Estimates from a network trained on simulations for real and hypothetical materials (not first-principles results).

- RuAl(110) in contact with ZnWO₄(010): ML-r2SCAN+rVV10 (remark: this method failed a lab check) ideal work of separation (W_sep) 1.14 J/m^2
- amorphous Ni49Mo24P20Si7: ML-r2SCAN (remark: a learned potential made the glass) formation energy per atom (E_form) -0.29 eV/atom